A fitted model's guesses for known or invented materials.

Ac3Al2GaO9 (space group R-3); ML-GW (G0W0 from r²SCAN); estimated bandgap 6.61 eV
rhombohedral AlMg3GaO6 (space group R3m); ML-HSE06; estimated bandgap 4.64 eV